Estimates, from a fitted model

Table. ML-estimated band gap [electron-volts].
Cd2 Na2 S3 = 2.7
Cd0.8In1.26Ga0.84Ag0.1Te4 = 1.3
KH5Br2O6F4 = 4.5
ZnO0.8S0.2 = 2.9
In2Ag2Se7 = 1.3
IrC12 = 2.6
Sr0.8Ba0.2O = 4.9
Ga1 Na1 S2 (R-3m, no. 166) = 3.4
As7 Fe2 Mn3 O15 Pr3 = 2.0
Cs2In0.75Sc0.25AgBr6 = 2.6
Ag1 O2 Y1 = 3.7
Hf0.28Ti0.72Se2 = 0.12
Br6 K2 Si1 = 3.7
Sc0.1Ga0.9N = 3.5
SmN0.92O0.08 = 1.4
As0.1S3Sb1.9 = 1.7
Zn0.89Hg0.11Se = 1.9
La2RbAg3Se5 = 1.9
Be1 Se4 Zn3 = 3.2
Cu2CdSnS3.96O0.04 = 1.4
Na0.9Li0.1Nd2RuO6 (P21/c) = 1.4
La6Zn3Cr4Te12S6 = 0.58
As3 Cs1 H1 O10 V1 (C2/c, no. 15) = 2.5
Cs0.22Tl1.78WCl6 = 1.7